At the ML-r2SCAN level, AgRb5BaSi8O20 [Pm] shows a mean κ_lat at 300 K with no phonon–isotope scattering (r2SCAN phonon BTE) of 0.75 W m⁻¹ K⁻¹.

According to ML-r2SCAN, As2O3 [R-3c] (at 300 K) has a phonon thermal conductivity of the isotopically pure crystal of 3.6 W m⁻¹ K⁻¹.

At the ML-r2SCAN level, Ca3MoO6 [C2/c] (temperature: 300) shows a mean κ_lat at 300 K with no phonon–isotope scattering (r2SCAN phonon BTE) of 3.19 W m⁻¹ K⁻¹.

At the ML-r2SCAN level, Zn2Si2PAs3 [C2] shows a mean κ_lat at 300 K with no phonon–isotope scattering (r2SCAN phonon BTE) of 21.7 W m⁻¹ K⁻¹.

According to ML-r²SCAN+rVV10, In2TeSe4 [P-1] (temperature: 300) has a mean κ_lat at 300 K with no phonon–isotope scattering (r2SCAN phonon BTE) of 2.02 W m⁻¹ K⁻¹.

At the ML-r²SCAN+U level, CdFeTeO6 [R3] (at 300 K) shows a phonon thermal conductivity of the isotopically pure crystal of 5.2 W m⁻¹ K⁻¹.

At the ML-r2SCAN level, ThVO4Cl [C2/m] shows a mean κ_lat at 300 K with no phonon–isotope scattering (r2SCAN phonon BTE) of 2.41 W m⁻¹ K⁻¹.

According to ML-r²SCAN+U, Sc2VFeSO10 [P-1] (at 300 K) has a phonon thermal conductivity of the isotopically pure crystal of 3.8 W m⁻¹ K⁻¹.

According to ML-r2SCAN, MgNd2O4 [Fd-3m] (at 300 K) has a phonon thermal conductivity of the isotopically pure crystal of 7.2 W m⁻¹ K⁻¹.

At the ML-r²SCAN+rVV10 level, TlInSnCl6 [P312] (at 300 K) shows a phonon thermal conductivity of the isotopically pure crystal of 0.45 W m⁻¹ K⁻¹.

At the ML-r²SCAN+rVV10 level, RbSmCdSe3 [P2/c] (at 300 K) shows a phonon thermal conductivity of the isotopically pure crystal of 1.02 W m⁻¹ K⁻¹.

At the ML-r²SCAN+rVV10 level, InSbS3 [I4_1/amd] (temperature: 300) shows a mean κ_lat at 300 K with no phonon–isotope scattering (r2SCAN phonon BTE) of 1.32 W m⁻¹ K⁻¹.

According to ML-r2SCAN, LaInGeAu2S5 [C2] (at 300 K) has a phonon thermal conductivity of the isotopically pure crystal of 0.93 W m⁻¹ K⁻¹.

According to ML-r²SCAN+rVV10, Ca3Al8HgTe16 [Pm-3m] (at 300 K) has a phonon thermal conductivity of the isotopically pure crystal of 0.67 W m⁻¹ K⁻¹.

At the ML-r2SCAN level, CaZn2Ti8O19 [P1] (at 300 K) shows a phonon thermal conductivity of the isotopically pure crystal of 2.80 W m⁻¹ K⁻¹.

At the ML-r2SCAN level, Ra2MgWO6 [Fm-3m] (temperature: 300) shows a mean κ_lat at 300 K with no phonon–isotope scattering (r2SCAN phonon BTE) of 6.6 W m⁻¹ K⁻¹.

According to ML-r²SCAN+rVV10, HfSe35S4 [Pban] (at 300 K) has a phonon thermal conductivity of the isotopically pure crystal of 0.54 W m⁻¹ K⁻¹.

According to ML-r2SCAN, ThSi2O6 [I4/m] (at 300 K) has a phonon thermal conductivity of the isotopically pure crystal of 6.1 W m⁻¹ K⁻¹.

According to ML-r2SCAN, YN [Fm-3m] (at 300 K) has a phonon thermal conductivity of the isotopically pure crystal of 21.3 W m⁻¹ K⁻¹.

According to ML-r2SCAN, Hg2CdTe3 [Cc] (temperature: 300) has a mean κ_lat at 300 K with no phonon–isotope scattering (r2SCAN phonon BTE) of 0.58 W m⁻¹ K⁻¹.

At the ML-r²SCAN+rVV10 level, Cs2LaGdS4 [P-3m1] (at 300 K) shows a phonon thermal conductivity of the isotopically pure crystal of 2.91 W m⁻¹ K⁻¹.

At the ML-r2SCAN level, InGe2SbTe6 [R3] shows a mean κ_lat at 300 K with no phonon–isotope scattering (r2SCAN phonon BTE) of 1.48 W m⁻¹ K⁻¹.

At the ML-r2SCAN level, PbSn3O8 [P2] (at 300 K) shows a phonon thermal conductivity of the isotopically pure crystal of 14.7 W m⁻¹ K⁻¹.

According to ML-r2SCAN, AlPaO4 [I4_1/amd] (at 300 K) has a phonon thermal conductivity of the isotopically pure crystal of 11.3 W m⁻¹ K⁻¹.